# Values estimated by a neural network for materials that may not exist

NaTl2BiF6 [P21/c] by ML-r2SCAN -> effective mass of holes 3.16 mₑ
orthorhombic BaSrLaAlSe$_5$ [#69] by ML-r2SCAN -> effective mass of holes 0.72 mₑ
monoclinic CH$_2$O$_2$F$_2$ [#15] by ML-r2SCAN -> effective mass of holes 12.7 mₑ
K3HoSi3O9 [#31] by ML-r2SCAN -> effective mass of holes 10.0 mₑ
monoclinic Mg$_2$HgS$_3$ [#9] by ML-r2SCAN+rVV10 -> effective mass of holes 1.46 mₑ
cubic RaSi$_7$P$_{10}$ [#217] by ML-r2SCAN -> effective mass of holes 1.18 mₑ
Mg(BCl4)2 [Pc] by ML-r2SCAN+rVV10 -> effective mass of holes 9.6 mₑ
monoclinic Mg$_6$V$_3$Tc$_4$Ni$_3$O$_{24}$ [#15] by ML-r2SCAN+U -> effective mass of holes 8.2 mₑ
monoclinic AcSbP$_2$Se$_6$ [#14] by ML-r2SCAN -> effective mass of holes 1.72 mₑ
monoclinic Tl$_3$LaS$_3$ [#11] by ML-r2SCAN -> effective mass of holes 0.64 mₑ
monoclinic BeP$_3$O$_8$ [#8] by ML-r2SCAN+U -> effective mass of holes 3.9 mₑ
orthorhombic MgTa$_2$NbBiO$_{10}$ [#46] by ML-r2SCAN -> effective mass of holes 2.95 mₑ
triclinic CsTcCl$_5$ [#2] by ML-r2SCAN+rVV10 -> effective mass of holes 8.7 mₑ
tetragonal GaMoO$_4$F [#129] by ML-r2SCAN+U -> effective mass of holes 2.65 mₑ
tetragonal Ba$_3$CdZnSc$_2$As$_2$O$_5$ [#119] by ML-r2SCAN -> effective mass of holes 0.58 mₑ
trigonal Na$_3$Pr$_2$Y$_3$Ge$_2$O$_{13}$ [#143] by ML-r2SCAN -> effective mass of holes 8.4 mₑ
orthorhombic K$_2$Ba$_{14}$Ce$_7$Zn$_7$S$_{36}$ [#36] by ML-r2SCAN+rVV10 -> effective mass of holes 3.06 mₑ
LiMgAlIn2P4 [P-4m2] by ML-HSE06 with spin-orbit coupling where it matters, averaged at 300 K -> HSE06 mean hole effective mass m$_h$* 0.61 mₑ
rhombohedral Tl$_2$YWO$_6$ [#166] by ML-r2SCAN+U -> effective mass of holes 1.84 mₑ
InOCl [Pmmn] by ML-r2SCAN -> effective mass of holes 1.89 mₑ
tetragonal Y$_2$Ti$_2$O$_5$S$_2$ [#139] by ML-r2SCAN -> effective mass of holes 0.82 mₑ
orthorhombic Cu$_2$F$_3$N$_3$H$_3$I$_2$ [#36] by ML-r2SCAN -> effective mass of holes 3.00 mₑ
SnPF [P3m1] by ML-r2SCAN+rVV10 -> effective mass of holes 0.70 mₑ
Cs2ZrAg2S4 [C222] by ML-r2SCAN+rVV10 -> effective mass of holes 1.21 mₑ
triclinic Rb$_8$P$_8$O$_{24}$·6H$_2$O [#2] by ML-r2SCAN -> effective mass of holes 32 mₑ
orthorhombic Na$_4$ICl$_3$ [#65] by ML-r2SCAN+rVV10 -> effective mass of holes 2.06 mₑ
monoclinic Sm$_8$U$_4$S$_{15}$O$_5$ [#4] by ML-r2SCAN -> effective mass of holes 13.5 mₑ
tetragonal La$_2$PtO$_5$ [#87] by ML-r2SCAN -> effective mass of holes 3.9 mₑ
Th4Tl5W6Cl30 [P-1] by ML-r2SCAN+U+rVV10 -> effective mass of holes 9.5 mₑ
orthorhombic Rb$_2$CrGa$_3$O$_2$F$_{12}$ [#61] by ML-r2SCAN -> effective mass of holes 24.3 mₑ
monoclinic Sr$_3$MnV$_2$O$_8$ [#4] by ML-r2SCAN+U -> effective mass of holes 4.2 mₑ
monoclinic Sr$_3$BSbN$_2$ [#8] by ML-r2SCAN+rVV10 -> effective mass of holes 0.67 mₑ